Machine-learning estimates:

Task: estimate the ML-hybrid DFT (HSE06) result for SrTaON2 [C2/m].
Answer: estimated Eg 3.08 eV

Q: What does ML-GW (G0W0 from r2SCAN) give for the potassium titanium zinc arsenide K4Ti2ZnAs4 [P-42m]?
A: The estimated Eg is 0.82 eV.